Approximate values: calculated results with some random noise added.

The approximate r²SCAN+rVV10 with HSE06 band edges result for the VBM of PtSe2 relative to LaOI of LaOI on PtSe2 (remark: this method failed a lab check: barrier for holes) is about 1.1 eV.
If you need the VBM of BiOBr relative to InSe for an InSe/BiOBr van der Waals heterostructure (remark: this method failed a lab check: barrier for holes), approximate r²SCAN+rVV10 with HSE06 band edges gives about -1.7 eV.
Based on approximate r²SCAN+rVV10 with HSE06 band edges, the VBM of MoSi2N4 relative to phosphorene for a phosphorene/MoSi2N4 van der Waals heterostructure (remark: this method failed a lab check: barrier for holes) is estimated at -0.87 eV.
Modelling PtSe2 on PtTeS (remark: this method failed a lab check: barrier for holes) with approximate r²SCAN+rVV10 with HSE06 band edges, one finds that the VBM of PtTeS relative to PtSe2 is -0.69 eV.
Density functional theory with approximate r²SCAN+rVV10 with HSE06 band edges puts the VBM of SnS2 relative to TeO2 for TeO2 on SnS2 (remark: this method failed a lab check: barrier for holes) at about -1.07 eV.
